Machine-learning estimates, not calculations

Q: What does estimated r2SCAN+rVV10 give for Pm-3m PrMg(110) on Pm-3m LuPd(100)?
A: The ideal work of separation is 2.4 J/m².

Q: What does estimated r2SCAN+rVV10 give for Im-3m W(110) on P63/mmc Na3Sb(0001) (remark: this method failed a lab check: work of separation)?
A: The ideal work of separation is 1.1 J/m².

Task: estimate the estimated r2SCAN+rVV10 result for Ta₂O₅(100) [C2/c] covered by Rb₂S(111) [Fm-3m].
Answer: ideal work of separation 0.3 J/m²

Task: estimate the estimated r2SCAN+rVV10 result for TaN(10-11) [P-6m2] covered by CuAu(110) [P4/mmm].
Answer: ideal work of separation 3.8 J/m²

Task: estimate the estimated r2SCAN+rVV10 result for ZrO₂(101) [P4₂/nmc] covered by Ti₈C₅(01-12) [R-3m] (remark: this method failed a lab check: work of separation).
Answer: ideal work of separation 2.3 J/m²

Q: What does estimated r2SCAN+rVV10 give for Ce(111)/rock salt-type TaN(001) (remark: this method has passed no lab check, and failed one on pairs that react)?
A: The ideal work of separation is 2.7 J/m².

Q: What does estimated r2SCAN+rVV10 give for AlP(111)A [F-43m] covered by BN(0001) [P6₃/mmc]?
A: The ideal work of separation is 0.4 J/m².

Task: estimate the estimated r2SCAN+rVV10 result for CoPt(001) [P4/mmm] covered by LaGa₂(10-12) [P6/mmm].
Answer: ideal work of separation 3.2 J/m²